# Properties predicted by machine learning for real and hypothetical materials (not calculations)

ML-HSE06 on a learned potential's paths gives Sr vacancy hopping in BaSrPt₂O₆ in #11 (ion charge: 2, path: the easiest) a migration barrier of 2.33 eV.

ML-HSE06 on a learned potential's paths gives Dy vacancy hopping in Dy₄Sb₃As in #215 (ion charge: 3, path: the easiest) a migration barrier of 1.72 eV.

ML-HSE06 on a learned potential's paths gives Mg vacancy hopping in Mg₂NbMoO₆ in #146 (ion charge: 2, path: the easiest) a migration barrier of 1.92 eV.

ML-r²SCAN on a learned potential's paths gives interstitial Mg diffusion in MgW₂MoN₆ in #160 (ion charge: 2, path: the easiest) a migration barrier of 0.89 eV.

ML-HSE06 on a learned potential's paths gives Mg vacancy hopping in Mg₃N in #221 (ion charge: 1, path: the easiest) a migration barrier of 0.58 eV.

ML-r²SCAN on a learned potential's paths predicts that interstitial Te diffusion in CsNdCdTe₃ in #63 (path: the easiest) has a migration barrier of 0.41 eV.

ML-HSE06 on a learned potential's paths gives O vacancy hopping in Ca₇CuPt₂O₁₂ in #5 (ion charge: -2, path: the easiest) a migration barrier of 1.03 eV.

ML-r²SCAN on a learned potential's paths predicts that V migration by the vacancy mechanism in V3Ir in Pm-3n (path: the easiest) has a migration barrier of 0.83 eV.

ML-HSE06 on a learned potential's paths predicts that interstitial Sc diffusion in Sc₅In₅Po₆Te₉ in #187 (ion charge: 2, path: the easiest) has a migration barrier of 1.40 eV.

ML-r²SCAN on a learned potential's paths gives Nb vacancy hopping in Nb in #194 (path: the easiest) a migration barrier of 0.42 eV.

ML-r²SCAN on a learned potential's paths predicts that Ra vacancy hopping in RaNi₂P₄ in #71 (path: the easiest) has a migration barrier of 2.08 eV.

ML-HSE06 on a learned potential's paths predicts that O vacancy hopping in TaOCl₂ in #12 (ion charge: -2, path: the easiest) has a migration barrier of 1.16 eV.

ML-r²SCAN on a learned potential's paths predicts that Y vacancy hopping in YTaO₄ in #13 (ion charge: 3, path: the easiest) has a migration barrier of 2.60 eV.

ML-r²SCAN on a learned potential's paths gives Co migration by the interstitial mechanism in Ca4Cr3Co3Sn8Ir10 in P-1 (path: the easiest) a migration barrier of 0.90 eV.

ML-HSE06 on a learned potential's paths predicts that interstitial Cs diffusion in Cs₂CdSn in #63 (path: the easiest) has a migration barrier of 0.12 eV.

ML-r²SCAN on a learned potential's paths predicts that Mg vacancy hopping in CaMg₂Ta₆O₁₁ in #137 (ion charge: 2, path: the easiest) has a migration barrier of 1.62 eV.

ML-r²SCAN on a learned potential's paths predicts that Na vacancy hopping in NaLa(SeO₄)₂ in #2 (ion charge: 2, path: the easiest) has a migration barrier of 0.96 eV.

ML-r²SCAN on a learned potential's paths predicts that P vacancy hopping in MgGa₂SnP₄ in #121 (ion charge: -3, path: the easiest) has a migration barrier of 1.16 eV.

ML-r²SCAN on a learned potential's paths predicts that Y migration by the vacancy mechanism in YNi2Ge2 in I213 (path: the easiest) has a migration barrier of 2.72 eV.

ML-HSE06 on a learned potential's paths predicts that Ca vacancy hopping in Ca₂VSbO₆ in #11 (ion charge: 2, path: the easiest) has a migration barrier of 2.47 eV.

ML-r²SCAN on a learned potential's paths gives Cu vacancy hopping in Cs₂Cu₂TiTe₄ in #21 (ion charge: 1, path: the easiest) a migration barrier of 1.04 eV.

ML-HSE06 on a learned potential's paths gives Al migration by the vacancy mechanism in AlPO4 in P2221 (charge: 1, path: the easiest) a migration barrier of 1.56 eV.

ML-HSE06 on a learned potential's paths gives Ho vacancy hopping in orthorhombic HoCoO₃ (ion charge: 3, path: the easiest) a migration barrier of 3.38 eV.

ML-r²SCAN on a learned potential's paths predicts that Ba vacancy hopping in BaSbO(TlO₃) in #62 (ion charge: 2, path: the easiest) has a migration barrier of 1.45 eV.

ML-r²SCAN on a learned potential's paths gives Y migration by the vacancy mechanism in Y3SbO7 in C2221 (charge: 3, path: the easiest) a migration barrier of 2.55 eV.

ML-r²SCAN on a learned potential's paths predicts that interstitial Na diffusion in Na₂B₂S₅ in #62 (ion charge: 2, path: the easiest) has a migration barrier of 0.27 eV.

ML-HSE06 on a learned potential's paths predicts that Gd vacancy hopping in GdSc₁₅O₂₄ in #1 (ion charge: 2, path: the easiest) has a migration barrier of 2.79 eV.

ML-HSE06 on a learned potential's paths predicts that O vacancy hopping in AlGaO₃ in #123 (ion charge: -2, path: the easiest) has a migration barrier of 1.25 eV.

ML-r²SCAN+rVV10 on a learned potential's paths predicts that interstitial N diffusion in Si₂MoW₃N₄O₈ in #187 (path: the easiest) has a migration barrier of 1.15 eV.

ML-r²SCAN on a learned potential's paths gives interstitial Zn diffusion in Hf₄Zr₆AlZn₃Co₄ in #25 (path: the easiest) a migration barrier of 0.51 eV.

ML-r²SCAN on a learned potential's paths predicts that S vacancy hopping in In₇Bi₄S₄ in #12 (path: the easiest) has a migration barrier of 1.65 eV.

ML-r²SCAN on a learned potential's paths gives H vacancy hopping in U₃O₈(OH)₂ in #2 (ion charge: 1, path: the easiest) a migration barrier of 1.24 eV.